LaYO3/LaScO3 on BaSnO3(001); an ML model of a dielectric-dependent hybrid+SOC (remark: this method failed a lab check); VBM of LaYO3 relative to LaScO3: -0.10 eV